Values estimated by a neural network for possibly hypothetical materials.

formula & symmetry & theory & strongest infrared line's intensity [km/mol] \\
\hline
CrRbCs$_{2}$F$_{6}$ & Fm-3m & ML-r²SCAN+U and HSE06 & 1397 \\